crystal, symmetry, theory, electron polaron binding [meV]
ordered Mg0.5Zn0.5S, R3m, ML-r2SCAN, 33